Estimated by a model fitted to DFT

| formula | space group | system | theory | migration barrier [eV] |
|---|---|---|---|---|
| polar orthorhombic HfO2 | - | Co interstitial migration, +1 charge state | ML-predicted r2SCAN meta-GGA | 1.97 |
| CdTe | F-43m | Ru migration by the interstitial mechanism, zinc-blende, charge 0 | ML-estimated r2SCAN meta-GGA | 0.78 |
| GaAs | F-43m | W migration by the interstitial mechanism, zinc-blende, charge +2 | ML-estimated r2SCAN meta-GGA | 1.34 |
| diamond-cubic C | - | vacancy-assisted diffusion of substitutional Ba on C sites, -2 charge state | surrogate r2SCAN meta-GGA | 8.85 |
| zircon-type ZrSiO4 | - | Cl interstitial migration, +3 charge state | ML-r2SCAN meta-GGA | 0.76 |
| AlAs | - | Sb interstitial migration, neutral | surrogate HSE06 hybrid DFT | 1.04 |
| Al | - | vacancy-assisted diffusion of substitutional Ti on Al sites | ML-estimated r2SCAN meta-GGA | 1.52 |
| InP | - | Nb interstitial migration, +3 charge state | surrogate r2SCAN meta-GGA | 1.51 |
| GaSb | - | Ca interstitial migration, +2 charge state | ML-estimated r2SCAN meta-GGA | 1.28 |
| SiGe | F-43m | Co migration by the interstitial mechanism, ordered zinc-blende, charge 0 | ML-r2SCAN meta-GGA | 0.4 |
| α-quartz SiO2 | - | H interstitial migration, -1 charge state | surrogate r2SCAN meta-GGA | 0.74 |
| Pt | Fm-3m | Re migration by the vacancy mechanism, fcc, on Pt's site, paired with a vacancy of Pt | ML-estimated r2SCAN meta-GGA | 1.67 |